Within ML-r²SCAN+rVV10, amorphous Si21As10Sb69 (remark: a learned potential made the glass) is found to have a formation energy of 0.15 eV/atom.
Within ML-r²SCAN+rVV10 with HSE06 band edges, an indium (101) contact to 1L-MoSSe (S side down) (remark: this method failed a lab check) is found to have an electron barrier height of 0.18 eV.
Within ML-r²SCAN+rVV10 with HSE06 band edges, nickel monoaluminide (110) in contact with yttrium fluoride (111) (β-YF3 structure) is found to have an electron barrier height of 3.73 eV.
Within ML-r²SCAN, tetragonal Zr2SnO2 in I4/mmm, no. 139 is found to have a bulk modulus B of 138 GPa.
non-crystalline hafnium niobium aluminum oxide (Nb/(Hf+Nb+Al) = 0.19, Al/(Hf+Nb+Al) = 0.18) was studied in ML-r²SCAN (remark: a learned potential made the glass), where its εs equals 18.3.
Ag and Zn on each other's sites in AgZn2AlTe4 in I-42m (charge: 0) was studied in ML-r²SCAN+rVV10, where its ΔE for site exchange of a nearby atom pair equals 0.25 eV.
Within ML-HSE06 + SOC, the junction between gallium antimonide and In0.375Al0.625As0.5625Sb0.4375 on InAs(001) (remark: this method failed a lab check) is found to have an Ev(GaSb) - Ev(In0.375Al0.625As0.5625Sb0.4375) of 0.55 eV.
Within ML-r²SCAN+rVV10, Na2Sn2O3 in Pmna is found to have a bulk modulus B of 33.5 GPa.
non-crystalline SiAlON (24.8 at.% Si, 12.2 at.% Al, 53.6 at.% O and 9.5 at.% N) was studied in ML-HSE (remark: a learned potential made the glass), where its estimated Eg (with band tails) equals 4.96 eV.
Within ML-r²SCAN, monoclinic GaTi8Si2 in C2/m, no. 12 is found to have a free-carrier plasma frequency of 1.54 eV.
Within ML-r²SCAN with HSE06 band edges, the V_Zr defect in triclinic TaZr15O32 in P1, no. 1 (remark: further charges may be stable) is found to have a transition level ε(0/+) measured from the VBM of 0.32 eV.
triclinic In2Mg2O7 in P-1, no. 2 was studied in ML-r²SCAN+U and HSE06, where its static dielectric constant equals 9.7.
Within ML-r²SCAN, a (110)-oriented surface of cubic CuNiHfMg in F-43m, no. 216 is found to have an E_vac − EF of 3.97 eV.
Within ML-r²SCAN, tetragonal Al3AgSc4 in I4/mmm, no. 139 is found to have a shear modulus G of 40.5 GPa.
Within ML-r²SCAN, a (20-21)-oriented surface of hexagonal OsScHo in P-62m, no. 189 is found to have a surface energy per unit area of 1.41 J/m².
Within ML-r²SCAN, a-Ta–Zr (51 at.% Ta and 49 at.% Zr) (remark: a learned potential made the glass; the modulus is about 15% above a fully relaxed glass's) is found to have a Young's modulus of 86 GPa.
Within ML-r²SCAN, orthorhombic Ti2Cd2SrO7 in Imm2, no. 44 is found to have an estimated energy gap of 2.50 eV.
A (11-20)-oriented surface of trigonal ordered In2Se1.5S1.5 in P3m1, no. 156 was studied in ML-r²SCAN+rVV10, where its IP equals 6.00 eV.
Rb3VOSe3 in Pnma (at 300 K) was studied in ML-r²SCAN, where its isotope-pure lattice thermal conductivity (LTC) equals 0.46 W/(m·K).
In0.6875Al0.25Ga0.0625As/In0.625Al0.375As0.1875P0.8125 on InP(110) was studied in ML-HSE06 + SOC (remark: this method failed a lab check), where its Ev(In0.6875Al0.25Ga0.0625As) - Ev(In0.625Al0.375As0.1875P0.8125) equals 0.40 eV.
Within ML-r²SCAN+rVV10, tantalum (110) in contact with titanium monosilicide (110) (FeB structure) (remark: this method failed a lab check) is found to have a work of separation of 3.85 J/m².
orthorhombic Ba2SiS4 (barium orthothiosilicate) in Pnma, no. 62 was studied in ML-HSE, where its estimated energy gap equals 3.92 eV.
Within ML-r²SCAN, LiBBr4 in I-4 is found to have a bulk modulus B of 9.8 GPa.
monoclinic C14H15BrO in P21, no. 4 was studied in ML-r²SCAN, where its electronic part of the relative permittivity at the r²SCAN level equals 2.85.
Within ML-r²SCAN+rVV10, a (001)-oriented surface of tetragonal ordered Cs0.5K0.5CaAs in P4mm, no. 99 is found to have a surface energy per unit area of 0.26 J/m².
Within ML-HSE06 + SOC, AlAs/ZnS0.6875Se0.0625Te0.25 on GaAs(001) (remark: this method failed a lab check) is found to have an Ec(ZnS0.6875Se0.0625Te0.25) - Ec(AlAs) of -0.07 eV.
Within ML-r²SCAN, a (100)-oriented surface of monoclinic Ga4SrO7 in C2/c, no. 15 is found to have an IP of 5.77 eV.
Ti at infinite dilution in hexagonal Re (rhenium) in P63/mmc, no. 194 was studied in ML-r²SCAN, where its solution energy relative to the elemental solute equals -0.52 eV.
Within ML-r²SCAN, monoclinic AgCu7P4S16 in Cm, no. 8 is found to have a formation energy of -0.30 eV/atom.
Sr3In2O6 in P-1 was studied in ML-r²SCAN, where its optical permittivity ε_opt equals 3.76.
orthorhombic SnCr2Se5 in Cmc21, no. 36 was studied in ML-r²SCAN+U+rVV10, where its formation energy equals -0.63 eV/atom.
The (21-30) surface of Mo3CoP4 in P63/mmc was studied in ML-r²SCAN+rVV10, where its E_vac − EF equals 4.84 eV.